Approximate values: calculated results with some random noise added.

The predicted metastable charge-state transition level (+3/+2) referenced to the VBM for O-site N neighboring an interstitial H atom in rutile SnO2 (P42/mnm), using approximate r2SCAN, is about -1.4 eV.
The predicted migration barrier along [1 0 0] for diffusion of the W_{Hf}-V_{Hf} complex in polar orthorhombic HfO2 (doubly negative), using approximate r2SCAN, is about 3.07 eV.
In the case of Se_As at the Al0.25Ga0.75As/GaAs(001) interface (1.56×10¹⁴ cm⁻²), the E_seg (relative to bulk GaAs) from approximate r2SCAN is about -0.03 eV.
For Y5Ge3(10-10) (P63/mcm) on top of HfSiS(001) (P4/nmm), approximate r2SCAN+rVV10 gives the ideal work of separation as about 1.87 J/m².
As for O-site S neighboring Ga-site Si in β-Ga2O3 (C2/m), the metastable charge-state transition level (+2/+1) under the CBM with approximate HSE06 comes out at about 4.01 eV.
Q: What is the approximate PBE0 charge-state transition level (+2/0) referenced to the VBM for O-site C neighboring O-site S in monoclinic Ga2O3? A: about 2.52 eV.
According to approximate r2SCAN+rVV10 with HSE06 band edges, the valence band step from BiClTe to WSi2N4 for the 2D heterostructure BiClTe/WSi2N4 (remark: this method failed a lab check: barrier for holes) equals 0.64 eV.
The approximate r2SCAN+rVV10 with HSE06 band edges conduction band step from Ca2SiO4 to ScAl3N4 for a ScAl3N4(010) (Cm) [wurtzite (11-20)]/Ca2SiO4(010) (Pnma) heterostructure is about 0.59 eV.
With exchange and correlation described by approximate HSE06 with spin–orbit coupling, the valence band step from Al0.375Ga0.625N to Al0.9375Ga0.0625N for the Ga0.0625Al0.9375N–Ga0.625Al0.375N heterointerface, pseudomorphic on Al0.375Ga0.625N(0001) (remark: this method failed a lab check: barrier for holes) is about -0.32 eV.
The short answer is that the approximate r2SCAN partitioning energy (bulk In0.5Al0.5As minus bulk InP) for S substituting for As or P at the In0.5Al0.5As/InP(001) interface (1.43×10¹⁴ cm⁻²) is about 0.24 eV.
Based on approximate r2SCAN, the free energy of solute segregation to grain boundaries for Mg solute in Ti at 900 K is estimated at about -0.23 eV.
Note that the approximate HSE06 migration barrier along [0 1 0] for interstitial Na diffusion in orthorhombic YF3 (singly positive) is about 1.22 eV.
